Estimated by a model fitted to DFT

Calculations on P63/mmc Ti2InN(0001) on Pm-3m TmIn3(111) with ML-r2SCAN+rVV10 yield a work of separation of 3.13 J/m². With ML-r2SCAN+rVV10, we obtain for Ru4Si3(001) deposited on PdSi(101) a work of separation of 3.23 J/m². With ML-r2SCAN+rVV10, we obtain for RbLaO2(0001) deposited on CuInTe2(001) a work of separation of 0.45 J/m². With ML-r2SCAN+rVV10, we obtain for I4/mmm Pa(110) on P42/n Zr3Si(100) a work of separation of 3.4 J/m². With ML-r2SCAN+rVV10, we obtain for Pnma Sn2S3(001) on Pnma GeSe(100) a work of separation of 0.29 J/m². Calculations on PdCoO2(01-12) deposited on LaCuO2(01-12) with ML-r2SCAN+rVV10 (remark: this method failed a lab check: work of separation) yield a work of separation of 1.56 J/m². With ML-r2SCAN+rVV10, we obtain for Fd-3m MgCu2(100) on Pca21 HfO2(110) (remark: this method failed a lab check: work of separation) a work of separation of 2.06 J/m². With ML-r2SCAN+rVV10, we obtain for hexagonal CdS(11-20) deposited on Sr3BiN(110) a work of separation of 1.21 J/m².